Surrogate-model predictions

Formula	Theory	Remark	Work of separation [J/m²]
I4/mmm Sr3Ti2O7(001) on P4/nmm CaHBr(001)	ML-r2SCAN+rVV10	-	0.36
I41md NbP(001) on Pm-3n V3Si(100)	ML-r2SCAN+rVV10	-	5.24
BaMgF4(010) covered by AlInAs2(112) [zincblende (110)]	ML-r2SCAN+rVV10	-	0.72
MnIr(110) covered by WC(10-10)	ML-r2SCAN+rVV10	-	4.49
BaMoO3(100) covered by Ba2Nb5O9(001)	ML-r2SCAN+rVV10	-	3.06
P63/mcm Nb5N6(10-10) on Pm-3m Cu3Au(100)	ML-r2SCAN+rVV10	-	3.45
BP(111)B covered by CdTe(110)	ML-r2SCAN+rVV10	-	0.76
NiSb2(010) covered by LaMg2(110)	ML-r2SCAN+rVV10	-	2.12
ScAlO3(100) covered by BeS(100)	ML-r2SCAN+rVV10	-	1.61
SiSe2(110) covered by NbSb2(001)	ML-r2SCAN+rVV10	this method failed a lab check: work of separation	0.85
P-31m CdAs2O6(10-10) on P21/m TiS3(001)	ML-r2SCAN+rVV10	-	0.3
Cmcm ZrSi(001) on Pnnm Pd2B(101)	ML-r2SCAN+rVV10	-	3.28
AlInP2(001) [zincblende (100)] covered by ZnAl2Se4(100)	ML-r2SCAN+rVV10	-	0.41
Ca(111)/anti-anatase-structured Mo2N(001) interface	ML-r2SCAN+rVV10	this method has passed no lab check, and failed one on pairs that react	1.83
R-3m PtTe(0001) on Fm-3m Ni(111)	ML-r2SCAN+rVV10	-	2.06
HoMg(100) covered by CrB4(101)	ML-r2SCAN+rVV10	-	3.85